README: all listed values are machine-learned estimates of what the stated method would give and should not be cited as calculations or measurements. Some random noise has been added.

Question: For substitutional B on the Si site and a single Ta interstitial in adjacent positions in the silicon lattice, what is the neutral binding energy (referenced to the two isolated neutral defects, positive if pairing is favoured) in ML-predicted HSE06? Answer: 2.19 eV.
For the nearest-neighbour pair of Nb occupying one Ge site and substitutional Co in germanium, ML-predicted HSE06 gives the complex binding energy (sum of the two neutral formation energies minus that of the neutral pair) as about 1.7 eV.
The binding energy (energy released when two neutral defects form a neutral pair) obtained with ML-predicted HSE06 for the Pd_i defect captured by the V_O defect in polar orthorhombic HfO2 is about 3.6 eV.
If ML-predicted r2SCAN is used for Ga(010) on rhombohedral trifluoride-type AlF3(10-10) with N at 5.0 atoms per nm² trapped beneath the film (remark: not checked against measurements), the resulting work of separation after relaxation is 0.12 J/m2.
Within ML-predicted r2SCAN+rVV10, the film-substrate work of separation (including relaxation, with the impurity remaining on the surface where it is more stable) for an overlayer of Ag(111) on Hf-ended aluminium diboride-type HfB2(0001) with H at a dose of 3.4e14 cm^-2 at the buried interface (remark: this method has passed no lab check, and failed one on pairs that react) comes to about 2.8 J/m2.
According to ML-predicted r2SCAN, the relaxed separation work (lower of the values for leaving the impurity on the film or on the substrate) for a layer of Sb(0001) on a substrate of ruthenium diboride-type RuB2(110) with S impurities at 3.8e14 cm⁻² sandwiched between them (remark: not checked against measurements) equals 0.13 J/m2.
In the case of the Pt(001)/ZnO(10-10) (wurtzite structure) stack with 8.4 C atoms per square nanometre between the layers (remark: not checked against measurements), the relaxed interfacial work of separation from ML-predicted r2SCAN is 0.96 J/m2.
Note that the ML-predicted r2SCAN work of separation after relaxation for TiN(001)/TiSi2(111) (C49 structure) with an amount of O equivalent to 0.43 ML between film and substrate (remark: not checked against measurements) is 0.0 J/m².
Using ML-predicted r2SCAN, we find that the segregation energy per atom (most stable interface position minus a position inside the semiconductor) for B on the Ge sublattice at the boundary between Ge(001) and a film of amorphous Lu2O3 (remark: an idealized interface; a learned potential made the glass) is about -1.6 eV.
ML-predicted r2SCAN+rVV10 | B-ended ZrB2(0001) (aluminium diboride structure) covered first with C at 7.7 atoms per nm² and then with Ru(0001) (remark: this method has passed no lab check, and failed one on pairs that react) | relaxed film-substrate work of separation | 4.32 J/m2
The interface segregation energy (lowest-energy interface site minus semiconductor bulk site) obtained with ML-predicted r2SCAN for the PtGe2/Si(110) heterointerface hosting interstitial Zr (remark: an idealized interface) is -2.1 eV.
The table lists the ML-predicted r2SCAN+rVV10 impurity-modified work of separation for the Co(0001)/La2SiO5(100) (X1 oxyorthosilicate structure) boundary decorated with 2.9 atoms of C per square nanometre (remark: this method failed a lab check: a work of adhesion's change between two substrates) as 1.2 J/m2.
For an extra N atom between lattice sites at the CaGe/Si(110) interface (remark: an idealized interface), the ML-predicted r2SCAN segregation energy (negative when the best interface site is more stable than a site inside the semiconductor) is -1.9 eV.
In this work, the defect-pair binding energy for the Mn_i defect directly beside substitutional Ag on the Ga site in zinc-blende GaAs (remark: all defects neutral) at the ML-predicted HSE06 level is 1.8 eV.
For a complex of Nb occupying one Ge site and an interstitial N atom at nearest-neighbour separation in SiGe, ordered as zinc blende (the real alloy is random), the binding energy (energy released when two neutral defects form a neutral pair) expected from ML-predicted HSE06 is 2.9 eV.
With ML-predicted r2SCAN+rVV10, the work of separation (relaxed separated slabs minus the joined interface, per unit area, with the impurity on its preferred side) for Sn(100) bonded to LiTaO3(10-10) (lithium niobate structure) with an amount of Cl equivalent to 2/3 ML in between (remark: this method failed a lab check: a work of adhesion's change between two substrates) is 0.5 J/m².
The ML-predicted r2SCAN segregation energy (minimum dopant energy over interface sites minus its energy within the semiconductor) for an extra Na atom between lattice sites where HfGe meets Si(111) (remark: an idealized interface) is -0.34 eV.
The predicted work of separation (relaxed separated slabs minus the joined interface, per unit area, with the impurity on its preferred side) for TiN(110) (rock salt structure) covered first with 1.3e15 atoms/cm² of S and then with Cu(111) (remark: this method has passed no lab check, and failed one on pairs that react), using ML-predicted r2SCAN+rVV10, is about 1.21 J/m².
